ML-r²SCAN gives amorphous Nb82Ca18 oxynitride with 15% N (remark: a learned potential made the glass) a static dielectric constant of 24.5.
ML-r²SCAN gives Si0.82Zr0.11B0.07O0.519N0.964 glass (remark: a learned potential made the glass) a static dielectric constant of 8.4.
ML-r²SCAN gives Te₁₉.₂Al₁₁.₉La₅.₁O₆₃.₈ glass (remark: a learned potential made the glass) a static dielectric constant of 15.0.
ML-r²SCAN gives amorphous Si57Fe26Te17 oxide (remark: a learned potential made the glass) a static dielectric constant of 6.82.
ML-r²SCAN gives (Sn₀.₅₄Ti₀.₄₆)O₂ glass (remark: a learned potential made the glass) a static dielectric constant of 19.2.
ML-r²SCAN gives Hf₂₁.₁Sr₁₆.₄Sc₁.₆O₆₀.₉ glass (remark: a learned potential made the glass) a static dielectric constant of 15.5.
ML-r²SCAN gives Zn₁₉.₄In₁₃.₉Si₈.₈O₅₇.₉ glass (remark: a learned potential made the glass) a static dielectric constant of 11.9.
ML-r²SCAN predicts that SiN₀.₄₂₉ glass (density 1.891 g/cm³) (remark: a learned potential made the glass) has a static dielectric constant of 11.1.
ML-r²SCAN predicts that Si₂₂.₄Mg₉B₆O₆₂.₇ glass (remark: a learned potential made the glass) has a static dielectric constant of 5.10.
ML-r²SCAN predicts that tantalum-silicon-selenium-sulfur glass (41 at.% Ta, 48 at.% Si, 4 at.% Se and 7 at.% S) (remark: a learned potential made the glass) has a static dielectric constant of 17.6.
ML-r²SCAN predicts that amorphous Nb46Ti33W14Zr7 oxide (remark: a learned potential made the glass) has a static dielectric constant of 22.7.
ML-r²SCAN predicts that Zr₃₁.₄La₈.₃O₃₀.₁N₃₀.₁ glass (remark: a learned potential made the glass) has a static dielectric constant of 28.8.
ML-r²SCAN gives Al₂₉.₇Ga₁₀.₄Ca₇.₁O₂₄.₃N₂₈.₆ glass (remark: a learned potential made the glass) a static dielectric constant of 11.0.
ML-r²SCAN gives Ti/Hf-doped Ta₂O₅ glass (15 cation % Ti and 5 cation % Hf) (remark: a learned potential made the glass) a static dielectric constant of 20.1.
ML-r²SCAN gives La₁₈.₄Zr₁₁Nb₆O₆₄.₆ glass (remark: a learned potential made the glass) a static dielectric constant of 24.4.
ML-r²SCAN predicts that amorphous Ti36B32Co32 oxynitride with 22% N (remark: a learned potential made the glass) has a static dielectric constant of 15.9.
ML-r²SCAN predicts that amorphous Al40H51Cr9 at 2.065 g/cm³ (remark: a learned potential made the glass) has a static dielectric constant of 11.8.
ML-r²SCAN gives Zr₂₂.₈Ti₇.₁Al₄.₁O₆₆ glass (remark: a learned potential made the glass) a static dielectric constant of 22.8.
ML-r²SCAN predicts that Al₃₆.₅Zr₉.₁O₁₇.₄N₃₇ glass (remark: a learned potential made the glass) has a static dielectric constant of 13.6.
ML-r²SCAN predicts that Sc₃₇.₃Al₄.₅Si₃.₁O₂₇.₆N₂₇.₆ glass (remark: a learned potential made the glass) has a static dielectric constant of 21.4.
ML-r²SCAN predicts that Si₁₅.₃Al₁₄.₆La₅.₅P₁.₁O₆₃.₅ glass (remark: a learned potential made the glass) has a static dielectric constant of 8.1.
ML-r²SCAN gives indium-silicon-selenium glass (28 at.% In, 39 at.% Si and 33 at.% Se) (remark: a learned potential made the glass) a static dielectric constant of 19.0.
ML-r²SCAN predicts that SiC₀.₅₅₇N₀.₀₈₂ glass (density 2.525 g/cm³) (remark: a learned potential made the glass) has a static dielectric constant of 15.0.
ML-r²SCAN predicts that Al₁₇.₃P₉.₄Si₇.₁La₃.₈O₄₈.₇N₁₃.₇ glass (remark: a learned potential made the glass) has a static dielectric constant of 8.8.
ML-r²SCAN predicts that amorphous Fe68Co13Ca11Mg8 oxide (remark: a learned potential made the glass) has a static dielectric constant of 14.1.
ML-r²SCAN gives gallium-tellurium-selenium glass (32 at.% Ga, 27 at.% Te and 41 at.% Se) (remark: a learned potential made the glass) a static dielectric constant of 15.4.
ML-r²SCAN gives amorphous Ti88Nb8Pb4 oxide (remark: a learned potential made the glass) a static dielectric constant of 32.5.
ML-r²SCAN predicts that amorphous S72Zr25Ca3 oxynitride with 59% N (remark: a learned potential made the glass) has a static dielectric constant of 12.6.
ML-r²SCAN gives amorphous Si84Al16 oxynitride with 41% N (remark: a learned potential made the glass) a static dielectric constant of 6.35.
ML-r²SCAN predicts that Hf₃₀.₈Al₉.₂O₂₈.₈N₃₁.₂ glass (remark: a learned potential made the glass) has a static dielectric constant of 21.8.
ML-r²SCAN predicts that amorphous Pb85Zr15 oxide (remark: a learned potential made the glass) has a static dielectric constant of 20.2.
ML-r²SCAN predicts that germanium-arsenic-selenium glass (36 at.% Ge, 13 at.% As and 51 at.% Se) (remark: a learned potential made the glass) has a static dielectric constant of 13.6.